Machine-learning estimates, not calculations

β-Co(111) on top of CrB-type TaB(010) was studied in surrogate r2SCAN+rVV10, where its work of separation equals 5.2 J/m².

Within surrogate r2SCAN+rVV10, B2 HoHg(111) on top of rhombohedral Ga2O3(0001) (remark: this method failed a lab check: work of separation) is found to have a work of separation of 3.4 J/m².

Within surrogate r2SCAN+rVV10, cubic Yb(100) on top of hexagonal TaSi2(10-11) is found to have a work of separation of 2.4 J/m².

Im-3m Fe(110) on Pbcm CaNb2O4(100) was studied in surrogate r2SCAN+rVV10 (remark: this method failed a lab check: work of separation), where its work of separation equals 2 J/m².

La(001) on NbB(111) (CrB structure) was studied in surrogate r2SCAN+rVV10 (remark: this method has passed no lab check, and failed one on pairs that react), where its work of separation equals 2.9 J/m².

Within surrogate r2SCAN+rVV10, C2/c BiO2(100) on Pnna SnWO4(010) is found to have a work of separation of 2.1 J/m².

Within surrogate r2SCAN+rVV10, CaF2-type NiSi2(111) on top of hexagonal SrAg5(0001) is found to have a work of separation of 2 J/m².

a film of Ca(111) on N-terminated TaN(11−21) (ε-TaN type) was studied in surrogate r2SCAN+rVV10 (remark: this method has passed no lab check, and failed one on pairs that react), where its work of separation equals 2.6 J/m².